Estimates, from a fitted model

For each compound: ML-estimated static relative permittivity; ML-estimated formation enthalpy [eV/atom]
magnesium neodymium bismuth oxide Mg4NdBi3O10 is 25.3, -2.35
calcium tantalum zirconium oxide Ca7Ta4Zr2O21 is 28.3, -3.44
SrH2O5Cl2 is 5.8, -0.91
NaGdTeWO8 is 13.3, -2.31
holmium zirconium niobium oxide HoZrNbO6 is 24.3, -3.51
Li3Y3S9As2 is 15.7, -1.53
SmHC3O8 is 7.2, -1.99
sodium vanadium zinc oxide NaVZnO4 is 8.1, -2.24
Ca4SCl6 is 8.5, -2.63
ErAlS3 is 13.9, -1.84
MgAuF5 (C2/c, #15) is 4.85, -2.22
calcium magnesium niobium sulfide Ca3MgNb2S9 (P-3m1, #164) is 21.7, -1.65
EuZrTaO6 is 27.1, -3.53
neodymium tantalum titanium sulfide NdTaTiS6 is 41.4, -1.57
Y2Ti2SiO9 is 22.0, -3.53
P42/mnm VTiFeO6 is 27.7, -2.47